Calculated results with some random noise added

approximate HSE06 predicts that Nb on Hf's site next to interstitial H in monoclinic HfO2 has a charge-neutral pair binding energy of 2.55 eV.